ML estimates for real and hypothetical materials (not simulated directly).

We ran ML-r²SCAN on a learned potential's paths on Si migration by the interstitial mechanism in YFePtSi2 [I-4m2] (path: the easiest) and found that its migration energy barrier is 0.75 eV.

When a neutral N monovacancy in Ti3N2 [Immm, #71] (N-rich) is calculated with ML-r2SCAN, the ΔE_f is 4.04 eV.

When Os substituting for B in Mg2(BO3)F [Pnma, #62] is calculated with ML-HSE06 (remark: further charges may be stable), the acceptor level (0/-) above E_v is 4.42 eV.

When KNbO3/NaTaO3 (substrate: Ba0.5Ca0.5SnO3(001)) is calculated with an ML model of a dielectric-dependent hybrid with spin–orbit coupling (remark: this method failed a lab check), the conduction band offset (NaTaO3 relative to KNbO3) is 0.94 eV.

When 1L SnSe2 on an Al(110) electrode is calculated with ML-r²SCAN+rVV10, the energy per unit area to separate the interface into unrelaxed slabs is 5.99 J/m^2.

When Sr6Pd2Li [Fmmm, #69] is calculated with ML-r²SCAN+rVV10, the unscreened plasma frequency is 3.01 eV.

We ran ML-HSE06 on an Y monovacancy in RbYSe2 [P63/mmc, #194] (remark: further charges may be stable) and found that its acceptor level (0/-) above E_v is 0.80 eV.

When amorphous Si51Al44Te5 oxide is calculated with ML-r²SCAN with HSE06's shift (remark: a learned potential made the glass; this method failed a lab check), the predicted Tauc band gap is 5.42 eV.

We ran ML-r²SCAN+rVV10 on the (102) facet of AgMg2GaS4 [I-42m, #121] and found that its IP is 5.96 eV.

We ran ML-r2SCAN on MgAl4Zn3P4S4 [Pmn21, #31] (remark: without LO-TO splitting) and found that its top zone-centre optical mode is 475 1/cm.

When NaTaO3/K0.5Ag0.5Nb0.75Sb0.25O3 (substrate: LaAlO3(001)) is calculated with an ML model of a dielectric-dependent hybrid with spin–orbit coupling (remark: this method failed a lab check), the conduction band offset (K0.5Ag0.5Nb0.75Sb0.25O3 relative to NaTaO3) is -0.97 eV.

We ran ML-r2SCAN on a stack with a mixed oxide of barium (75%) and gadolinium (25%) between amorphous SiO2 and amorphous HfO2 (remark: a learned potential made the glass; this method failed a lab check; the HfO2 is largely crystalline) and found that its threshold voltage shift ΔV_th is -1.159 V.

We ran ML-r²SCAN+rVV10 with HSE06 band edges on Pb(111) on SrMoO4(112) (scheelite structure) and found that its Schottky barrier height for electrons is 0.96 eV.

We ran ML-r2SCAN on CaPd(PO4)2 [P-3, #147] (at 300 K) and found that its isotope-pure lattice thermal conductivity (LTC) is 2.43 W/m-K.

We ran ML-r²SCAN+rVV10 on Ba3YTe4 [Cmmm, #65] and found that its formation energy is -1.94 eV atom⁻¹.

When Zn4Cd6Ge3Si7N20 [Pm, #6] (carriers: holes) is calculated with ML-HSE06 with spin-orbit coupling where it matters, averaged at 300 K, the average effective mass of holes with the HSE06 hybrid functional is 1.28 m_0.

We ran ML-r2SCAN on the (11-20) surface of HgAl4As4Se [R3m] and found that its IP is 5.58 eV.

When antisite As on the Ga sublattice in gallium(III) arsenate [P-1, #2] is calculated with ML-HSE06 (remark: further charges may be stable), the acceptor level (0/-) above E_v is 4.40 eV.

We ran ML-r²SCAN with HSE06 band edges on ScGa on AlAs(110) (remark: this method failed a lab check) and found that its Schottky barrier height for electrons is 0.55 eV.

When Cd2Si3Se6Te2 [P2] is calculated with ML-r2SCAN, the G-modulus is 15.5 GPa.

We ran ML-RPBE on the (001) facet of BaCo2Si2 [I4/mmm, #139] and found that its RPBE-calculated hydrogen adsorption energy ΔE_H* is -0.11 eV.

We ran ML-r2SCAN on Cs2PbSi [I-42d, #122] and found that its high-frequency dielectric constant ε_∞ (r2SCAN) is 7.87.

We ran ML-r²SCAN+rVV10 with HSE06 band edges on HfS3(001) [P21/m] on top of AlGa3N4(010) [Cm] [wurtzite (11-20)], fit 2 and found that its valence band offset (HfS3 relative to AlGa3N4) is -0.51 eV.

When Ba2Ca3Si10Te20 [P-3m1, #164] is calculated with ML-r²SCAN+rVV10, the formation energy is -0.61 eV atom⁻¹.